At the ML-r2SCAN+rVV10 level, the (011) surface of Gd(SH)S (P21/c) shows an IP of 5.99 eV.
At the ML-r2SCAN+rVV10 with HSE06 band edges level, Fm-3m YB12(110) on Pbca HfO2(010), fit 2 (remark: this method failed a lab check) shows an E$_c$ − E$_F$ at the interface of 1.55 eV.